Surrogate-model predictions for possibly hypothetical materials (not first-principles results):

formula & symmetry & method & elastic constant (C44) [GPa] \\
\hline
RbLiSi$_{10}$O$_{21}$ & P2/c & ML-r2SCAN+rVV10 & 30.7 \\
Sr$_{12}$Au$_{5}$In & Immm & ML-r2SCAN & 11.8 \\
Pd6Ag2B & Fm-3m & ML-r2SCAN & 48.3 \\
HfPtPd$_{2}$ & Cmcm & ML-r2SCAN & 90.6 \\
Hf$_{3}$TaTiBi$_{14}$ & Pm & ML-r2SCAN+rVV10 & 32.4 \\
Nd$_{3}$MoO$_{7}$ & P2$_{1}$2$_{1}$2$_{1}$ & ML-r2SCAN+U & 65.4 \\
P3Zn8 & C2/m & ML-r2SCAN & 32.6 \\
Zr$_{2}$MgRh$_{2}$ & Immm & ML-r2SCAN & 20.2 \\
IrSbS & P2$_{1}$/c & ML-r2SCAN+rVV10 & 85.5 \\
Sc$_{4}$GeBTe$_{2}$ & P2/m & ML-r2SCAN & 56.7 \\
Y$_{4}$In$_{2}$SbAsO$_{14}$ & P321 & ML-r2SCAN & 58.6 \\
Mg$_{2}$SnGeAs$_{4}$ & I-4 & ML-r2SCAN & 36.3 \\
CaNb$_{2}$N$_{4}$ & Pnma & ML-r2SCAN & 106.2 \\
S2Be3Ga & Pmm2 & ML-r2SCAN & 44.9 \\
Sr$_{4}$MnGa$_{3}$O$_{12}$ & Im-3m & ML-r2SCAN+U & 105.1 \\
Ta$_{2}$Mn$_{3}$Rh & P6$_{3}$/mmc & ML-r2SCAN & 100.7 \\
HfTa$_{2}$Sn$_{3}$ & F222 & ML-r2SCAN & 65.2 \\
Mg$_{2}$TeO & I-42d & ML-r2SCAN+rVV10 & 34.4 \\
MnSr$_{2}$Si$_{3}$ & Fddd & ML-r2SCAN & 40.8 \\
Ag8Te3As8S21 & P3m1 & ML-r2SCAN+rVV10 & 9.8 \\
La$_{6}$Sb$_{3}$W$_{3}$S$_{7}$ & P4/nmm & ML-r2SCAN & 38.9 \\
BaMg$_{2}$Sb$_{2}$ & P-3m1 & ML-r2SCAN & 28.5 \\
La$_{3}$Ag$_{3}$Sb$_{2}$Te$_{10}$Se$_{2}$ & P2$_{1}$2$_{1}$2$_{1}$ & ML-r2SCAN+rVV10 & 18.8 \\
Pd5AlGe & P4/mmm & ML-r2SCAN & 77.8 \\
Sc$_{3}$Fe$_{4}$Ba$_{2}$ & C2/m & ML-r2SCAN & 18.3 \\
ScZr$_{2}$Ru & Immm & ML-r2SCAN & 56.7 \\
Sr2Cu3 & Immm & ML-r2SCAN & 18.4 \\
Sc$_{4}$ZnS$_{2}$ & I4/mmm & ML-r2SCAN & 31.4 \\
Sr$_{2}$In$_{2}$Sn$_{3}$ & C2/m & ML-r2SCAN & 25.2 \\
CaAgIn$_{5}$ & P4/mmm & ML-r2SCAN & 14.7 \\
Sm$_{2}$Ti$_{4}$Cr$_{9}$Ge$_{5}$Rh$_{3}$ & P-62m & ML-r2SCAN & 80.8 \\
TiRh3Zn4 & Imm2 & ML-r2SCAN & 76.6 \\